Task: estimate the ML-r2SCAN result for PtLa5Sb2 (Pbam, #55).
Answer: ΔHf -1.1 eV atom⁻¹

Q: What does ML-r2SCAN give for BeHfGe (P6_3/mmc, #194)?
A: The estimated band gap Eg is 0.0 eV.

Task: estimate the ML-r2SCAN result for the a-Al2O3–crystalline PdRe interface (remark: a learned potential made the glass).
Answer: work of adhesion Wad for rigid separation 1.7 J/m2

Task: estimate the ML-r2SCAN result for amorphous Fe-Hf-Ni (10 at.% Hf and 6 at.% Ni, balance Fe) (remark: a learned potential made the glass).
Answer: material density 8.8 g/cm^3

Task: estimate the ML-r2SCAN+rVV10 result for Ag2In2ZnMg3Te8 (C2/c, #15).
Answer: elastic shear modulus 13 GPa

Task: estimate the ML-r2SCAN result for Zn9EuBa2P3 (P4mm, #99).
Answer: B0 58 GPa

Q: What does ML-HSE06 give for V2CuAg2SrO8 (P-1, #2)?
A: The electronic contribution to the dielectric constant is 4.2.

Q: What does ML-r2SCAN give for amorphous aluminum lead hafnium oxide (Al0.37Pb0.36Hf0.27O1.455) (remark: a learned potential made the glass)?
A: The static relative permittivity εr is 16.

Task: estimate the ML-r2SCAN+rVV10 result for 1L-MoSi2N4 contacted by NbS2.
Answer: work of adhesion W_adh for rigid separation 0.3 J/m2

Task: estimate the ML-r2SCAN result for La7Si3Rh2 (Cm).
Answer: plasma energy ħω_p 1.5 eV

Task: estimate the ML-r2SCAN result for LiMnScFe3O8 (R3m).
Answer: elastic shear modulus 67 GPa

Task: estimate the ML-r2SCAN+rVV10 with HSE06 band edges result for In vacancy in AlIn4Ga3Sb6P2 (P1) (in the growth that favours it most) (remark: further charges may be stable).
Answer: midgap formation energy 2.0 eV

Task: estimate the ML-r2SCAN+rVV10 result for orthorhombic ScAlN2(100) [wurtzite (11-20)] deposited on orthorhombic ZrPtGe(001) (remark: this method failed a lab check).
Answer: interfacial work of separation 2.5 J/m2

Q: What does an ML model of a learned potential give for amorphous As14Si5S62Te19?
A: The mass density ρm is 3.2 g/cm^3.

Q: What does ML-r2SCAN with hybrid band edges give for a-BeGeO3 deposited on GaN (remark: a learned potential made the glass; this method failed a lab check)?
A: The electron injection barrier is 1.7 eV.

Task: estimate the ML-r2SCAN result for NaGd(SO4)2·H2O (P3_221, #154).
Answer: static dielectric constant 8

Task: estimate the ML-HSE06 on a learned potential's paths result for Na vacancy hopping in Pt2NaS3 (P-3m1, #164) (ion charge: 1, path: the easiest).
Answer: E_mig 0.8 eV

Task: estimate the ML-r2SCAN+U result for Ca3Ni2O5 (Immm) (at 300 K).
Answer: κL (isotopically pure) 11 W m⁻¹ K⁻¹

Task: estimate the ML-r2SCAN result for a neutral N-site vacancy in Zr2TiN (Cmc2_1, #36) (nitrogen-rich environment).
Answer: defect formation energy 4.4 eV

Task: estimate the ML-DD-RSH-CAM result for Br substituting for O in TaHfLaO6 (P-31c, #163) (remark: further charges may be stable).
Answer: (0/-) thermodynamic transition level above the valence band edge 6.3 eV

Task: estimate the ML-r2SCAN result for In4AgPd3Sr2 (P6_3mc, #186).
Answer: estimated band gap Eg 0.0 eV

Q: What does ML-r2SCAN+rVV10 give for V2RuS7 (C2, #5)?
A: The estimated band gap Eg is 0.5 eV.

Task: estimate the ML-r2SCAN result for Ca2Rh (Cmcm, #63).
Answer: plasma energy ħω_p 3.2 eV

Task: estimate the ML-r2SCAN result for Zn2(BO3)Br (R-3c).
Answer: CBM effective mass 0.4 m_e